Estimates for ideal, clean interfaces

## I4/mmm Na4OI2(001) on R-3m SrCeN2(10-14)
ML-estimated r²SCAN+rVV10 results
work of separation: 0.36 J/m²

## Pm-3m NbO(100) on Pm-3m BaMoO3(100)
ML-estimated r²SCAN+rVV10 results
work of separation: 4.7 J/m²

## PaAs₂(001) (P4/nmm)/Ag(110) (Fm3̄m)
ML-estimated r²SCAN+rVV10 results
work of separation: 1.51 J/m²

## P6/mmm SrPd5(0001) on P6/mmm CoSn(0001)
ML-estimated r²SCAN+rVV10 results
work of separation: 3.77 J/m²